Surrogate-model predictions

Compound & Functional & Ideal work of separation (W_sep) [J m-2] \\
\hline
rhombohedral CaSnF6(01-12) on cubic AlAs(110) & ML-estimated r2SCAN+rVV10 & 0.8 \\
P-62m SrAs(10-10) on P4/nmm BaZrN2(001) & ML-estimated r2SCAN+rVV10 & 0.68 \\